Approximate values: calculated results with some random noise added.

Within approximate HSE, the metastable (2-/3-) CTL above the VBM for a vacancy of Hf next to interstitial Li in monoclinic HfO2 (P21/c) (remark: the atom fills the vacancy) comes to 1.1 eV.
At the approximate r²SCAN level, the metastable (2-/3-) CTL above the VBM for aluminum replacing hafnium complexed with gallium replacing hafnium in ordered Hf0.5Zr0.5O2 (Pc, ordered alloy) is about 4.9 eV.
The short answer is that the approximate r²SCAN metastable (-/2-) CTL above the VBM for germanium replacing aluminum complexed with the oxygen self-interstitial in α-Al2O3 is 5.5 eV.
In this work, the metastable (0/-) CTL above the VBM for nitrogen replacing oxygen complexed with yttrium replacing hafnium in polar orthorhombic HfO2 (Pca21) at the approximate r²SCAN level is 1.0 eV.
The metastable (2+/+) CTL above the VBM that approximate r²SCAN assigns to carbon replacing oxygen complexed with carbon replacing oxygen in alpha-quartz SiO2 (P3221) (remark: the host may rearrange around C_O–C_O(+2)) is about 1.06 eV.
The approximate HSE data give the metastable (0/-) CTL above the VBM for Zr on Ga's site next to interstitial O in beta-Ga2O3 (C2/m) as 2.79 eV.
Based on approximate r²SCAN, the metastable (0/-) CTL above the VBM for an indium vacancy in InGaZnO4 (P2/m, ordered alloy) (remark: the host may rearrange around v_In(0)) is estimated at -0.18 eV.
If you need the metastable (0/-) CTL above the VBM for carbon replacing nitrogen complexed with phosphorus replacing silicon in sinoite (Si2N2O), approximate r²SCAN gives 5.6 eV.
If you need the metastable (-/2-) CTL above the VBM for sulfur replacing oxygen complexed with tin replacing hafnium in monoclinic HfO2 (P21/c) (remark: a level of S_O–Sn_Hf may be missing), approximate r²SCAN gives about 3.85 eV.
Evaluating the metastable (0/-) CTL above the VBM for hydrogen at an interstitial site complexed with the oxygen self-interstitial in alpha-Al2O3 with approximate HSE gives about 2.9 eV.
